Predictions of a model fitted to DFT for known or invented materials (not first-principles results).

We ran ML-r2SCAN, quasi-harmonic to first order on NiYP (Pnma, No. 62) and found that its direction-averaged linear expansion coefficient αL(300 K) computed with the r2SCAN functional is 12.2 ×10⁻⁶ K⁻¹.
When RuCaO3 (P-3m1, No. 164) is calculated with ML-DFT (PBEsol), the electrical resistivity at 300 K is 83 μΩ-cm.
When Y6Mg10Si24Pd2Rh9 (C2/m, No. 12) is calculated with ML-DFT (r2SCAN), the bulk modulus is 120 GPa.
When the (01-13) surface of HfTiInC (P-3m1) is calculated with ML-DFT (r2SCAN), the specific surface energy is 1.96 J/m2.
We ran ML-r2SCAN+rVV10 on the (01-12) face of ThCeN2 (R-3m, No. 166) and found that its specific surface energy is 1.53 J/m2.
We ran ML-DFT (r2SCAN) on a neutral Ti vacancy in Ti2In5 (P4/mbm) (Ti-rich) and found that its E_f is 1.25 eV.
We ran ML-r2SCAN+rVV10 on I4/mmm Ba4Sb2O(001) on R-3m KLuS2(10-11), fit 2 (remark: this method failed a lab check) and found that its work of separation is 0.46 J/m2.
We ran ML-r2SCAN, quasi-harmonic to first order on Co23Na4 (Pm-3n, No. 223) and found that its direction-averaged linear expansion coefficient αL(300 K) computed with the r2SCAN functional is 14.7 ×10⁻⁶ K⁻¹.